{"formula": "IrPd₅Cu₂", "sg": "I4/mmm, #139", "xc": "ML-r²SCAN", "interband part of Im ε(ω) at a photon energy of 5 eV": 5.0}